These calculated values have been blurred a little, so none is exact.

For the binding energy Eb (> 0 is attractive) for neutral pair from neutral constituents for S_N–Hᵢ in wurtzite GaN (P6₃mc, hexagonal), the approximate hybrid DFT (HSE06) value is 2.03 eV.
The binding energy Eb (> 0 is attractive) for neutral pair from neutral constituents obtained with approximate hybrid DFT (HSE06) for Si_Ga–Hᵢ in wurtzite GaN (P6₃mc, hexagonal) is 1.37 eV.
System: Mg on Al's site next to Zr on Al's site in α-Al2O3 (R-3c); functional: approximate hybrid DFT (HSE06); binding energy Eb (> 0 is attractive) for neutral pair from neutral constituents: 6.03 eV.
The table lists the approximate hybrid DFT (HSE06) binding energy Eb (> 0 is attractive) for neutral pair from neutral constituents for Ga_Mg–Hᵢ in cubic magnesium oxide (MgO) (Fm3̄m, cubic) as 2.3 eV.
Within approximate hybrid DFT (HSE06), the binding energy Eb (> 0 is attractive) for neutral pair from neutral constituents for Fe_Ga–Beᵢ in wurtzite GaN comes to 2.25 eV.
Result for Ga_Si–Sn_Si in diamond cubic Si (Fd3̄m, cubic), approximate hybrid DFT (HSE06) level, binding energy Eb (> 0 is attractive) for neutral pair from neutral constituents: about -0.30 eV.
In the approximate hybrid DFT (HSE06) description of F_C–P_Si in 4H-SiC (P6₃mc, hexagonal), the binding energy Eb (> 0 is attractive) for neutral pair from neutral constituents is 2.32 eV.
Using approximate hybrid DFT (HSE06), we find that the binding energy Eb (> 0 is attractive) for neutral pair from neutral constituents for Ti_Hf–Zr_Hf in o-HfO₂ (Pca2₁, orthorhombic) is about 0.1 eV.
When Bi_Si–Clᵢ in diamond cubic Si is treated with approximate hybrid DFT (HSE06), the binding energy Eb (> 0 is attractive) for neutral pair from neutral constituents is about 0.6 eV.
